Approximate values: calculated results with some random noise added.

Estimated Schottky barrier Φn for a TaNi3 contact to Si(001) (remark: this method failed its lab check) (approximate r²SCAN with HSE06 band edges): about -0.16 eV.
We consider Sc incorporated on Ga or In sites at the In0.5Ga0.5P/GaAs(001) heterojunction interface (1.56·10¹⁴ at./cm²), for which the approximate r²SCAN energy of segregation to the interface from within GaAs is -0.29 eV.
Question: For a-Ti0.50Si0.50/Si (contact sample 2, dopant: Al_Si, plane 3, site 1, NN: 4 Si), what is the change in n-type Schottky barrier height in approximate r²SCAN (Ansatz, on VASP's structure)? Answer: about 0.2 eV.
Estimated Schottky barrier Φn for monolayer BiOI on Ti(0001) (remark: this method failed a lab check: a barrier's change between two contacts, against spectra) (approximate r²SCAN+rVV10 with HSE06 band edges): about -0.67 eV.
For the Si0.75Ge0.25/Si(001) interface (remark: the alloy is an ordered stand-in), approximate HSE gives the CBO (Si0.75Ge0.25 relative to Si) as 0.0 eV.
